Machine-learning estimates, not calculations

zincblende boron arsenide, migration of the Mn_B–V_B pair, neutral charge state | ML-estimated r²SCAN | migration barrier 3.56 eV
diamond-cubic carbon, migration of the O_C–V_C pair, neutral charge state | estimated r²SCAN | migration barrier 6.14 eV
rhombohedral lithium tantalate, migration of the As_O–V_O pair, 1+ charge state | ML-r²SCAN | migration barrier 2.4 eV
ZnTe in F-43m, Mn migration by the interstitial mechanism, zinc-blende, charge +1 | surrogate HSE | migration barrier 0.5 eV
bixbyite scandium oxide, tungsten hopping between interstitial positions, 1+ charge state | ML-HSE | migration barrier 2.27 eV
SiO2 in P3221, Re migration by the interstitial mechanism, α-quartz, charge +1 | ML-r²SCAN | migration barrier 1.25 eV
SnO in P4/nmm, Fe migration by the interstitial mechanism, tetragonal, charge +2 | surrogate r²SCAN | migration barrier 0.66 eV
rocksalt magnesium oxide, antimony hopping between interstitial positions, 3+ charge state | ML-predicted r²SCAN | migration barrier 2.06 eV
wurtzite zinc oxide, ruthenium hopping between interstitial positions, 2+ charge state | ML-estimated r²SCAN | migration barrier 1.56 eV
β-silicon nitride, chromium hopping between interstitial positions, 3+ charge state | ML-predicted HSE | migration barrier 0.53 eV
GeO2 in P42/mnm, W migration by the interstitial mechanism, rutile, charge +1 | surrogate r²SCAN | migration barrier 1.76 eV
wurtzite gallium nitride, silver hopping between interstitial positions, 2+ charge state | ML-estimated r²SCAN | migration barrier 0.8 eV